Approximate values from a learned model for real and hypothetical materials (not calculations).

| formula | space group | method | effective mass of electrons [m_0] |
|---|---|---|---|
| GeMnO4·H2O | C2/c | ML-r2SCAN+U | 3.3 |